Values estimated by a neural network (not calculations):

Calculations on amorphous Ge20Si22Sb7S36Se15 with ML-r²SCAN+D3 (remark: a learned potential made the glass) yield an estimated gap without tail states of 1.79 eV.

With ML-r2SCAN, we obtain for amorphous As72Sc17La11 oxide (remark: a learned potential made the glass) an estimated gap with tail states of 3.54 eV.

Calculations on amorphous Se58La42 oxide with ML-HSE06 (remark: a learned potential made the glass) yield an estimated gap with tail states of 4.65 eV.

With ML-r²SCAN+D3, we obtain for amorphous As12Si9Se79 (remark: a learned potential made the glass) an estimated gap without tail states of 1.74 eV.

Calculations on glassy Ta₀.₁₂Ge₀.₀₆Te₀.₁₉Se₀.₆₃ with ML-HSE06 (remark: a learned potential made the glass) yield an estimated gap without tail states of 1.77 eV.

Calculations on amorphous Si68Y22Sc10 oxide with ML-HSE06 (remark: a learned potential made the glass) yield an estimated gap with tail states of 5.83 eV.

Calculations on glassy Ge₀.₂₁Si₀.₂₆S₀.₅₃ with ML-HSE06 (remark: a learned potential made the glass) yield an estimated gap without tail states of 2.58 eV.

With ML-r2SCAN, we obtain for glassy Ta₀.₅₂La₀.₂₄Si₀.₂₄O₂.₁₄ (remark: a learned potential made the glass) an estimated gap with tail states of 3.92 eV.